Surrogate-model predictions

{"formula": "zinc-blende ZnS", "sg": "F-43m", "case": "Ge at the Zn position paired with Cd at the Zn position (Ge_Zn–Cd_Zn)", "xc": "surrogate HSE06 hybrid DFT", "complex binding energy (neutral defects, > 0 is attractive) [eV]": 0.21}
{"formula": "α-quartz SiO2", "sg": "P3221", "case": "P on O's site next to Sn on Si's site", "xc": "ML-HSE06 hybrid DFT", "complex binding energy (neutral defects, > 0 is attractive) [eV]": 1.01}
{"formula": "HfZrO4", "sg": "Pc", "case": "As on Hf's site next to Ta on Hf's site, an ordered alloy", "xc": "ML-predicted HSE06 hybrid DFT", "complex binding energy (As_Hf^-3 + Ta_Hf^0 -> (As_Hf–Ta_Hf)^-3, > 0 is attractive) [eV]": 0.34}
{"formula": "4H-carborundum", "case": "vanadium at the Si position paired with Bi at the C position", "xc": "estimated HSE06 hybrid DFT", "complex binding energy (Bi_C^0 + vanadium_Si^-1 -> (Bi_C–vanadium_Si)^-1, > 0 is attractive) [eV]": 1.27}
{"formula": "Si2N2O", "sg": "Cmc21", "case": "B on Si's site next to Nb on Si's site", "xc": "surrogate HSE06 hybrid DFT", "complex binding energy (B_Si^0 + Nb_Si^+1 -> (B_Si–Nb_Si)^+1, > 0 is attractive) [eV]": 0.45}
{"formula": "hafnium(IV) silicate", "sg": "I41/amd", "case": "La at the Si position paired with B at the Hf position (La_Si–B_Hf)", "xc": "ML-HSE06 hybrid DFT", "complex binding energy (neutral defects, > 0 is attractive) [eV]": 2.5}
{"formula": "monoclinic hafnium(IV) oxide", "sg": "P21/c", "case": "N interstitial paired with Ca at the Hf position (N_i–Ca_Hf)", "xc": "ML-predicted HSE06 hybrid DFT", "complex binding energy (Ca_Hf^-2 + N_i^+3 -> (Ca_Hf–N_i)^+1, > 0 is attractive) [eV]": 2.37}
{"formula": "h-boron nitride", "case": "W at the B position paired with F at the N position (W_B–F_N)", "xc": "ML-HSE06 hybrid DFT", "complex binding energy (F_N^+2 + W_B^+2 -> (F_N–W_B)^+4, > 0 is attractive) [eV]": -1.87}
{"formula": "zinc-blende InP", "sg": "F-43m", "case": "Ti on In's site next to interstitial vanadium (V, which isn't a vacancy)", "xc": "ML-HSE06 hybrid DFT", "complex binding energy (EF at midgap, > 0 is attractive) [eV]": 0.09}
{"formula": "wurtzite zinc oxide", "case": "complex of a Li interstitial defect and a substitutional B impurity at the Zn site", "xc": "ML-predicted HSE06 hybrid DFT", "complex binding energy (B_Zn^+1 + Li_i^+1 -> (B_Zn–Li_i)^+2, > 0 is attractive) [eV]": -0.22}
{"formula": "sapphire (aluminum(III) oxide)", "case": "F interstitial paired with La at the Al position (F_i–La_Al)", "xc": "surrogate HSE06 hybrid DFT", "complex binding energy (La_Al^+1 + F_i^+1 -> (La_Al–F_i)^+2, > 0 is attractive) [eV]": 0.76}
{"formula": "c-elemental silicon", "case": "Pd-vacancy complex (V_Si–Pd_Si)", "xc": "surrogate HSE06 hybrid DFT", "complex binding energy (Pd_Si^0 + V_Si^-1 -> (Pd_Si–V_Si)^-1, > 0 is attractive) [eV]": 3.07}
{"formula": "sphalerite-type cadmium(II) telluride", "case": "Si at the Cd position paired with C at the Te position (Si_Cd–C_Te)", "xc": "surrogate HSE06 hybrid DFT", "complex binding energy (C_Te^-2 + Si_Cd^+2 -> (C_Te–Si_Cd)^0, > 0 is attractive) [eV]": 1.49}
{"formula": "hexagonal gallium mononitride", "case": "Y at the Ga position paired with P at the N position (Y_Ga–P_N)", "xc": "ML-predicted HSE06 hybrid DFT", "complex binding energy (neutral defects, > 0 is attractive) [eV]": -0.44}
{"formula": "indium gallium zinc oxide", "sg": "P2/m", "case": "Re at the In position paired with Li at the Zn position (Re_In–Li_Zn), ordered mixed crystal", "xc": "ML-predicted HSE06 hybrid DFT", "complex binding energy (Li_Zn^-1 + Re_In^+3 -> (Li_Zn–Re_In)^+2, > 0 is attractive) [eV]": 1.02}
{"formula": "wurtzite beryllium monoxide", "case": "Re at the Be position paired with Lu at the Be position (Re_Be–Lu_Be)", "xc": "ML-predicted HSE06 hybrid DFT", "complex binding energy (EF at the CBM, > 0 is attractive) [eV]": 0.76}
{"formula": "wurtzite AlN", "sg": "P63mc", "case": "Cl on N's site next to Li on Al's site", "xc": "ML-HSE06 hybrid DFT", "complex binding energy (Cl_N^+2 + Li_Al^-1 -> (Cl_N–Li_Al)^+1, > 0 is attractive) [eV]": 2.26}
{"formula": "germanium-I", "case": "F interstitial paired with a substitutional B dopant (F_i–B_Ge)", "xc": "ML-estimated HSE06 hybrid DFT", "complex binding energy (neutral defects, > 0 is attractive) [eV]": 0.96}
{"formula": "cubic yttrium sesquioxide", "sg": "Ia-3", "case": "La at the Y position paired with Ag at the Y position (La_Y–Ag_Y)", "xc": "ML-HSE06 hybrid DFT", "complex binding energy (neutral defects, > 0 is attractive) [eV]": 0.36}
{"formula": "β-trisilicon tetranitride", "case": "Li at the Si position paired with Br at the N position (Li_Si–Br_N)", "xc": "ML-HSE06 hybrid DFT", "complex binding energy (EF at the VBM, > 0 is attractive) [eV]": 2.35}
{"formula": "hexagonal lanthanum sesquioxide", "sg": "P-3m1", "case": "Y at the La position paired with Cl at the O position (Y_La–Cl_O)", "xc": "surrogate HSE06 hybrid DFT", "complex binding energy (Cl_O^+1 + Y_La^0 -> (Cl_O–Y_La)^+1, > 0 is attractive) [eV]": 0.35}
{"formula": "rhombohedral perovskite lanthanum aluminium oxide", "case": "Zr at the La position paired with Mg at the Al position (Zr_La–Mg_Al)", "xc": "ML-HSE06 hybrid DFT", "complex binding energy (neutral defects, > 0 is attractive) [eV]": 4.84}
{"formula": "alpha-quartz GeO2", "sg": "P3121", "case": "La on Ge's site next to Ti on Ge's site", "xc": "ML-HSE06 hybrid DFT", "complex binding energy (neutral defects, > 0 is attractive) [eV]": 0.49}
{"formula": "2H-tungsten(IV) selenide", "case": "Se vacancy paired with Br at the Se position (V_Se–Br_Se)", "xc": "ML-HSE06 hybrid DFT", "complex binding energy (Br_Se^+1 + V_Se^0 -> (Br_Se–V_Se)^+1, > 0 is attractive) [eV]": 0.09}